| Compound | Symmetry | Theory | Estimated band gap [eV] |
|---|---|---|---|
| K3Nb8Al12Tl8I10O30 | F-43m | ML-HSE06 | 0.7 |
| C₁₃H₁₁Cl₂N₂Bi | No. 11 | ML-HSE06 | 3.4 |
| Ca1 O9 Ti4 | No. 129 | ML-HSE06 | 4.0 |
| Hf3Ta2Ni7HgTe7 | P3m1 | ML-HSE06 | 0.3 |